Neural-network predictions for possibly hypothetical materials (not first-principles results):

At the ML-r2SCAN+rVV10 level, Ca2 Pb1 Se3 (P-3m1) shows a cohesive energy of 4.4 eV/atom.